- amorphous Zr-Co-Ti (27 at.% Co and 19 at.% Ti, balance Zr): ML-r2SCAN (remark: a learned potential made the glass) dens. 6.73 g/cc
- amorphous niobium silicon oxide (Nb0.62Si0.38O2.31): ML-r²SCAN+rVV10 (remark: a learned potential made the glass) dens. 3.40 g/cc
- amorphous Zn56Ga20Al17Sn7 oxide: ML-r²SCAN+rVV10 (remark: a learned potential made the glass) dens. 5.13 g/cc
- amorphous Ti-Ni-B-W (25 at.% Ni, 17 at.% B and 7 at.% W, balance Ti): ML-r2SCAN (remark: a learned potential made the glass) dens. 6.75 g/cc
- amorphous Zr-Mg-O (cation ratio Zr:Mg = 80:20): ML-r²SCAN+rVV10 (remark: a learned potential made the glass) dens. 5.16 g/cc
- amorphous Zn29Se40Te31: ML-r²SCAN+rVV10 (remark: a learned potential made the glass) dens. 5.09 g/cc
- amorphous Fe-Ta-Hf (46 at.% Ta and 6 at.% Hf, balance Fe): ML-r2SCAN (remark: a learned potential made the glass) dens. 13.37 g/cc
- amorphous germanium indium oxide (Ge0.54In0.46O1.77): ML-r²SCAN+rVV10 (remark: a learned potential made the glass) dens. 5.54 g/cc
- amorphous Sr-Mg-O (cation ratio Sr:Mg = 56:44): ML-r²SCAN+rVV10 (remark: a learned potential made the glass) dens. 3.94 g/cc
- amorphous Te-Se-Ge (34 at.% Se and 31 at.% Ge, balance Te): ML-r²SCAN+rVV10 (remark: a learned potential made the glass) dens. 4.84 g/cc
- amorphous Zn43Hf37Si10Ni10 oxide: ML-r²SCAN+rVV10 (remark: a learned potential made the glass) dens. 7.04 g/cc
- amorphous silicon titanium yttrium oxide (Si0.75Ti0.15Y0.1O1.95): ML-r²SCAN+rVV10 (remark: a learned potential made the glass) dens. 2.69 g/cc